Properties predicted by machine learning for known or invented materials:

When triclinic CsGa2V5O16 (space group P-1) is calculated with ML-DFT (r2SCAN), the mh* is 11.1 m0.
We ran ML-DFT (r2SCAN) on tetragonal La2RhIn8 (space group P4/mmm) and found that its intrinsic resistivity at 300 K is 21.2 uOhm cm.
When monoclinic BaZnFeF7 (space group Cc) is calculated with ML-r²SCAN+U and HSE06, the optical permittivity ε_opt is 2.42.
We ran ML-DFT (r2SCAN) on the (103) surface of Ac3HgSe2 (space group Immm) and found that its electron work function is 2.65 eV.
When orthorhombic Ag2TiP4O13 (space group Cccm) is calculated with ML-DFT (r2SCAN), the G is 28.2 GPa.
We ran ML-r²SCAN+rVV10 on Fr2KAlSb2 (space group Ibam) and found that its mh* is 1.16 m0.
When monoclinic ZrRhIrZn (space group C2/m) is calculated with ML-DFT (r2SCAN), the B0 is 202 GPa.
When a (001) slab of tetragonal Be3CoAsP2Ru2 (space group I4/mmm) is calculated with an ML model of the study of adsorption in HSE06+D4 (starting from r²SCAN's structures), the ΔE_ads of H (HSE06-D4) is -0.36 eV.
When hexagonal SrGa2SeS3 (space group P6/mmm) is calculated with ML-r²SCAN+rVV10, the B0 is 43.4 GPa.
When single-layer GaSe on a Sn(100) electrode is calculated with ML-r²SCAN+rVV10, the ideal work of separation (unrelaxed) is 0.32 J/m2.
We ran ML-RPBE on the (111) surface of Sr2GeO4 (space group Pbam) and found that its DFT-RPBE adsorption energy E_ads of H is 0.09 eV.
When the (01-111) surface of TaS2 (space group R-3m) is calculated with ML-r²SCAN+rVV10, the electron work function is 5.13 eV.
We ran ML-r²SCAN+rVV10 on Co(0001)/KTaO3(110) (remark: this method failed a lab check) and found that its ideal work of separation is 1.15 J/m2.
When the AlxGa1−xSb (x = 0.5)/GaAs1−xSbx (x = 0.5625) interface on a (110) InP substrate is calculated with ML-HSE06+SOC (remark: this method failed a lab check), the CBO (GaAs0.4375Sb0.5625 relative to Al0.5Ga0.5Sb) is -0.23 eV.
When BaYO(BO3) (space group Ama2) is calculated with ML-r²SCAN+rVV10, the G is 44.5 GPa.
When the point defect V_Ba in hexagonal BaGeTeS6 (space group P-6c2) (in the growth that favours it most) is calculated with ML-r²SCAN with HSE06 band edges (remark: further charges may be stable), the formation energy with the Fermi level at midgap is 1.63 eV.
When the Al0.5625Ga0.4375As0.25Sb0.75/InxAl1−xP (x = 0.75) interface on a (110) InAs substrate is calculated with ML-HSE06+SOC (remark: this method failed a lab check), the VBO (Al0.5625Ga0.4375As0.25Sb0.75 relative to In0.75Al0.25P) is 0.62 eV.
We ran ML-hybrid DFT (HSE06) on monoclinic CaInGaSe2S2 (space group C2) and found that its optical permittivity ε_opt is 5.51.
We ran ML-hybrid DFT (HSE06) on monoclinic GdSb2O4Br (space group P2_1/c) and found that its predicted energy band gap is 3.22 eV.
We ran ML-r²SCAN+rVV10 on a (11-1) slab of monoclinic Pb8Sn7WTe16 (space group Cm) and found that its surface formation energy is 0.36 J/m2.
When Pt(111) on Sn-ended Zr2SnC(0001) (211 MAX structure) is calculated with ML-r²SCAN+rVV10 (remark: this method failed a lab check), the ideal work of separation is 3.75 J/m2.
We ran ML-r²SCAN with HSE06 band edges on LaGa2 on CdTe(001) (remark: this method failed a lab check) and found that its ΦBn is 0.05 eV.
When a stack of two ZrTeSe4 monolayers is calculated with ML-r²SCAN+rVV10 (remark: this method failed a lab check), the W_sep is 0.274 J/m2.
When La8Co2In3 (space group Pmn21) is calculated with ML-DFT (r2SCAN), the intrinsic resistivity at 300 K is 307 uOhm cm.
When rhombohedral PtCoO2(0001) deposited on rhombohedral GaGeTe(0001) is calculated with ML-r²SCAN+rVV10 with HSE06 band edges (remark: this method failed a lab check), the ΦBn is 0.44 eV.
When amorphous SiO2/HfO2 with a mixed-oxide dipole layer (75% Tb, 25% P) is calculated with ML-DFT (r2SCAN) (remark: a learned potential made the glass; this method failed a lab check; the HfO2 is largely crystalline), the change in threshold voltage is -0.359 V.
We ran an ML model of a learned potential on amorphous Si5Sb5Se90 and found that its ρ_mass is 4.09 g/cc.
We ran ML-DFT (r2SCAN) on hexagonal Hf4CuGaC2 (space group P-6m2) and found that its plasma frequency ωp is 3.73 eV.
We ran ML-r²SCAN+U on Al3CdCuMoPt2O12 (space group Cc) and found that its electron effective mass is 8.1 m0.
When O on Ga's site in AgGa5Te8 (space group P-42m) is calculated with ML-hybrid DFT (HSE06) (remark: further charges may be stable), the transition level ε(0/-) measured from the VBM is 0.22 eV.
When cubic Pd7Sn (space group Fm-3m) is calculated with ML-DFT (r2SCAN), the plasma frequency ωp is 3.96 eV.
We ran ML-r²SCAN with HSE06 band edges on a vanadium substitutional on tungsten in cubic HfW2O8 (space group P2_13) (remark: further charges may be stable) and found that its transition level ε(0/-) measured from the VBM is 1.77 eV.